Surrogate-model predictions

Q: What does surrogate r2SCAN+rVV10 give for a P213 RhSi(111)/P63/mmc WSe2(0001) junction (remark: this method failed a lab check: work of separation)?
A: The ideal work of separation is 1.1 J m-2.

Task: estimate the surrogate r2SCAN+rVV10 result for Ni(001) on Na2O(111) (antifluorite structure) (remark: this method failed a lab check: a work of adhesion's change between two substrates).
Answer: ideal work of separation 0.68 J m-2

Q: What does surrogate r2SCAN+rVV10 give for a P4/mbm Mo3B2(100)/R-3m HgIn(01-12) junction?
A: The ideal work of separation is 2.48 J m-2.

Q: What does surrogate r2SCAN+rVV10 give for a Fm-3m Co(111)/I41/amd SrCu2O2(100) junction (remark: this method failed a lab check: work of separation)?
A: The ideal work of separation is 1.4 J m-2.

Q: What does surrogate r2SCAN+rVV10 give for a Pm-3m HoTl(111)/6H SiC(0001)A junction (remark: this method failed a lab check: work of separation)?
A: The ideal work of separation is 3.54 J m-2.

Q: What does surrogate r2SCAN+rVV10 give for an Im-3m Nb(111)/F-43m InP(110) junction (remark: this method failed a lab check: work of separation)?
A: The ideal work of separation is 3.18 J m-2.

Q: What does surrogate r2SCAN+rVV10 give for P41212 SiO2(100) on Fm-3m Tl2PtCl6(110)?
A: The ideal work of separation is 1.08 J m-2.

Task: estimate the surrogate r2SCAN+rVV10 result for F-43m ZnSe(100) on P21/c ZnAs2(100).
Answer: ideal work of separation 0.58 J m-2

Task: estimate the surrogate r2SCAN+rVV10 result for Ni(001) on TiO2(100) (rutile structure) (remark: this method failed a lab check: a work of adhesion's change between two substrates).
Answer: ideal work of separation 1.46 J m-2

Q: What does surrogate r2SCAN+rVV10 give for a Fm-3m Ir(111)/I222 Ag2BaSnSe4(001) junction (remark: this method failed a lab check: work of separation)?
A: The ideal work of separation is 1.84 J m-2.

Q: What does surrogate r2SCAN+rVV10 give for a R-3m Bi(0001)/Pm-3m TbZn(111) junction?
A: The ideal work of separation is 1.96 J m-2.

Task: estimate the surrogate r2SCAN+rVV10 result for a Pm-3m Sc3InN(111)/Fm-3m NdSb(100) junction.
Answer: ideal work of separation 1.54 J m-2